Values estimated by a neural network for materials that may not exist (not simulated directly).

When Pd1 S5 Te2 (space group No. 15) is calculated with ML-r2SCAN+rVV10, the shear elastic modulus is 11.0 GPa.
When Bi3 La1 Sc2 Sr1 Ti2 (space group No. 62) is calculated with ML-DFT (r2SCAN), the shear elastic modulus is 33.7 GPa.
When monolayer ZrS2 on Ta(111) is calculated with ML-r2SCAN+rVV10, the work per unit area to rigidly separate the interface is 2.98 J/m2.
When S3 Sc6 Sn1 (space group No. 11) is calculated with ML-DFT (r2SCAN), the formation energy is -1.40 eV per atom.
We ran ML-r2SCAN+rVV10 with HSE06 band edges on monolayer PtTe2 on Pb(100) (remark: this method failed a lab check) and found that its electron Schottky barrier is 0.66 eV.
We ran ML-r2SCAN+rVV10 on F5 Ge13 H5 O2 (space group No. 64) and found that its CBM effective mass is 0.60 m₀.
We ran ML-r2SCAN with HSE06 band edges on V on Ga's site in CdGa4As4Se (space group R3m) (in the growth that favours it most) (remark: further charges may be stable) and found that its defect formation energy at mid-gap is 1.15 eV.
When I41/a BaAu2O4(100) on P3221 SiO2(10-10) is calculated with ML-r2SCAN+rVV10 (remark: this method failed a lab check), the ideal work of separation is 2.86 J/m2.
When B2 Hf1 O6 Sr1 (space group No. 6) is calculated with ML-DFT (r2SCAN), the static dielectric constant κ is 10.5.
We ran ML-r2SCAN on a learned potential's paths on Ge diffusing interstitially in Ge3 Lu1 Ni2 (space group No. 139) (path: the easiest) and found that its migration energy barrier is 0.35 eV.
When Li at the Zn position (Li<sub>Zn</sub>) in Mg2 S2 Se1 Zn1 (space group No. 36) is calculated with ML-hybrid DFT (HSE06) (remark: further charges may be stable), the charge-state transition level (0/−1) referenced to the VBM is 0.68 eV.
When β-Ga2O3/β-AlIn0.25Ga0.75O3 on β-Al0.5In0.25Ga1.25O3(010) is calculated with an ML model of a dielectric-dependent hybrid + SOC (remark: this method failed a lab check), the conduction band lineup (β-AlIn<sub>0.25</sub>Ga<sub>0.75</sub>O<sub>3</sub> measured from β-Ga<sub>2</sub>O<sub>3</sub>) is 0.62 eV.